Values estimated by a neural network (not simulated directly).

The (100) surface of MgRhPdGe [F-43m] was studied in ML-DFT-r2SCAN, where its surface energy equals 1.32 J/m². Within ML-r2SCAN+rVV10, the (01-12) facet of trigonal germanium(IV) sulfide [P-3m1, trigonal] is found to have a surface energy of 0.29 J/m². The (010) facet of monoclinic Li1 O8 Tm1 W2 [P2/c, monoclinic] was studied in ML-DFT-r2SCAN, where its surface energy equals 0.44 J/m². Within ML-r2SCAN+rVV10, the (221) facet of cubic copper tantalum telluride [P-43m, cubic] is found to have a surface energy of 0.68 J/m². The (20-1) facet of monoclinic Na2 Ni5 O10 [C2/m, monoclinic] was studied in ML-r2SCAN+U, where its surface energy equals 0.66 J/m². The (010) surface of Ca2AcNbN4 [Pmn21] was studied in ML-DFT-r2SCAN, where its surface energy equals 0.88 J/m². The (100) facet of tetragonal Cu4 F1 Se1 Te2 [I-42m, tetragonal] was studied in ML-DFT-r2SCAN, where its surface energy equals 0.30 J/m². Within ML-DFT-r2SCAN, the (11-20) facet of rhombohedral tricalcium tungstate [R-3, rhombohedral] is found to have a surface energy of 1.09 J/m². Within ML-r2SCAN+rVV10, the (001) facet of monoclinic Ba1 Fr1 S4 Ta1 [P2_1/m, monoclinic] is found to have a surface energy of 0.24 J/m². The (0001) surface of Sr2CuSi [R3m] was studied in ML-r2SCAN+rVV10, where its surface energy equals 0.39 J/m². The (10-14) surface of Au3Al4Ge [R-3m] was studied in ML-DFT-r2SCAN, where its surface energy equals 0.97 J/m². The (212) facet of tetragonal ordered Ti0.6Zr4.4Ca [P4, tetragonal] was studied in ML-DFT-r2SCAN, where its surface energy equals 1.36 J/m². The (001) surface of SrLa3SbSe4 [P21/m] was studied in ML-DFT-r2SCAN, where its surface energy equals 0.51 J/m². Within ML-DFT-r2SCAN, the (112) facet of tetragonal Nb2 Ni1 [I4/mmm, tetragonal] is found to have a surface energy of 2.41 J/m². Within ML-DFT-PBEsol, the (001) facet of tetragonal Cd1 Sb2 Sn1 [P-4m2, tetragonal] is found to have a surface energy of 0.42 J/m². The (11-20) surface of CaY4ReIr2NH24 [R3m] was studied in ML-DFT-r2SCAN, where its surface energy equals 0.64 J/m². Within ML-DFT-r2SCAN, the (102) facet of tetragonal Ga1 O2 Sc2 Si1 [P-4m2, tetragonal] is found to have a surface energy of 0.90 J/m². Within ML-DFT-r2SCAN, the (10-2) facet of monoclinic As1 Na1 O3 Rb2 [P2_1/m, monoclinic] is found to have a surface energy of 0.28 J/m². Within ML-DFT-r2SCAN, the (310) facet of tetragonal Cs2 Hg1 Pb1 [I-42d, tetragonal] is found to have a surface energy of 0.17 J/m². The (10-14) facet of rhombohedral niobium subnitride [R-3m, rhombohedral] was studied in ML-DFT-PBEsol, where its surface energy equals 2.35 J/m². The (010) facet of orthorhombic Rh1 Se3 Si2 [Immm, orthorhombic] was studied in ML-DFT-r2SCAN, where its surface energy equals 0.14 J/m². The (100) facet of tetragonal Ga7 Lu2 Zn1 [P4mm, tetragonal] was studied in ML-DFT-r2SCAN, where its surface energy equals 0.76 J/m². Within ML-DFT-r2SCAN, the (201) facet of tetragonal Bi1 Hf8 Mo2 Sc3 [P4_2/mmc, tetragonal] is found to have a surface energy of 1.64 J/m². Within ML-r2SCAN+rVV10, the (101) facet of monoclinic Ag1 Fe8 Hf1 Zr2 [P2_1/m, monoclinic] is found to have a surface energy of 2.45 J/m². The (101) facet of tetragonal Ga4 Mg8 Ni1 Pt3 [P4mm, tetragonal] was studied in ML-DFT-r2SCAN, where its surface energy equals 1.00 J/m². The (101) facet of tetragonal Al1 F1 Se1 [P4_2/mmc, tetragonal] was studied in ML-DFT-PBEsol, where its surface energy equals 0.56 J/m². The (023) surface of HfCu [Cmcm] was studied in ML-DFT-r2SCAN, where its surface energy equals 1.92 J/m². The (101) facet of tetragonal Mg3 Pt12 Sc1 [P4/mmm, tetragonal] was studied in ML-DFT-PBEsol, where its surface energy equals 2.07 J/m². The (101) facet of tetragonal Hf1 O10 Sn4 [P-42_1m, tetragonal] was studied in ML-DFT-r2SCAN, where its surface energy equals 1.46 J/m². Within ML-DFT-r2SCAN, the (132) facet of orthorhombic Cu1 Nb5 Rh6 [Cmmm, orthorhombic] is found to have a surface energy of 2.25 J/m². Within ML-DFT-r2SCAN, the (110) facet of double perovskite Ba2DyTaO6 [Fm-3m, cubic] is found to have a surface energy of 1.39 J/m². Within ML-DFT-r2SCAN, the (12-1) facet of monoclinic silver copper selenide [P2_1/m, monoclinic] is found to have a surface energy of 0.27 J/m².